Estimates for ideal, clean interfaces

[ML-r2SCAN+rVV10] Pd5B2(100) (C2/c)/LuPd(111) (Pm-3m) interface: work per unit area to separate the interface into two free surfaces = 3.8 J m-2
[ML-r2SCAN+rVV10] AuSn4(010) (Ccce)/Ca4P2O(001) (I4/mmm) interface (remark: this method failed a lab check: work of separation): work per unit area to separate the interface into two free surfaces = 1.2 J m-2
[ML-r2SCAN+rVV10] Cr(100) (Im-3m)/ZnTe(110) (F-43m) interface (remark: this method failed a lab check: work of separation): work per unit area to separate the interface into two free surfaces = 1.3 J m-2
[ML-r2SCAN+rVV10] Zr(10-11) (P6_3/mmc)/TiB2(10-12) (P6/mmm) interface: work per unit area to separate the interface into two free surfaces = 5.5 J m-2
[ML-r2SCAN+rVV10] Ta4N5(001) (I4/m)/TiC(100) (Fm-3m) interface: work per unit area to separate the interface into two free surfaces = 2.6 J m-2
[ML-r2SCAN+rVV10] CsHgF3(110) (Pm-3m)/Si(100) (Fd-3m) interface: work per unit area to separate the interface into two free surfaces = 2 J m-2
[ML-r2SCAN+rVV10] TaRu(101) (P4/mmm)/NiF2(100) (P4_2/mnm) interface (remark: this method failed a lab check: work of separation): work per unit area to separate the interface into two free surfaces = 2.1 J m-2
[ML-r2SCAN+rVV10] Li(110) (Im-3m)/V6Si5(010) (Ibam) interface: work per unit area to separate the interface into two free surfaces = 2.1 J m-2
[ML-r2SCAN+rVV10] Zr5Al3C(10-10) (P6_3/mcm)/ZrGe2(021) (Cmcm) interface: work per unit area to separate the interface into two free surfaces = 2.9 J m-2
[ML-r2SCAN+rVV10] B2O3(01−11)/Co(0001) interface (remark: this method failed a lab check: a work of adhesion's change between two substrates): reversible work per unit area to separate the interface into two free surfaces = 0.6 J m-2
[ML-r2SCAN+rVV10] RuAl(100) (Pm-3m)/KO(010) (Cmce) interface (remark: this method failed a lab check: work of separation): work per unit area to separate the interface into two free surfaces = 1.4 J m-2
[ML-r2SCAN+rVV10] Im-3m Mo(100) on Pnma Ni3B(010): work per unit area to separate the interface into two free surfaces = 5.3 J m-2
[ML-r2SCAN+rVV10] P63/mmc Ti(0001) on Fm-3m RbBr(100) (remark: this method failed a lab check: work of separation): work per unit area to separate the interface into two free surfaces = 0.5 J m-2
[ML-r2SCAN+rVV10] Ta3S2(010) (Aem2)/SrMg2Bi2(10-11) (P-3m1) interface (remark: this method failed a lab check: work of separation): work per unit area to separate the interface into two free surfaces = 0.6 J m-2
[ML-r2SCAN+rVV10] Pd4S(100) (P-42_1c)/As2Te3(001) (C2/m) interface (remark: this method failed a lab check: work of separation): work per unit area to separate the interface into two free surfaces = 2 J m-2
[ML-r2SCAN+rVV10] I4/mcm W5Si3(101) on P21/c Pd7Se2(100): work per unit area to separate the interface into two free surfaces = 3.8 J m-2